# Surrogate-model predictions for real and hypothetical materials (not simulated directly)

| Formula | Symmetry | Case | Method | Percentage of κ_lat carried by phonon coherences |
|---|---|---|---|---|
| BiSb3S6 | P21/m | at 300 K | ML-r²SCAN+rVV10 | 36.7 |